Output of a DFT surrogate for possibly hypothetical materials.

Crystal & Theory & Specific mass [g/cm³] \\
\hline
amorphous Si56Al36Ti8 oxynitride with 20% N & an ML model of a learned potential & 2.67 \\
non-crystalline silicon-selenium (47 at.% Si and 53 at.% Se) & an ML model of a learned potential & 3.15 \\
non-crystalline Si-Mg-Ti-Ta-O (cation ratio Si:Mg:Ti:Ta = 47:28:16:9) & an ML model of a learned potential & 3.25 \\
non-crystalline As$_3$Sb$_3$Se$_4$ & an ML model of a learned potential & 5.05 \\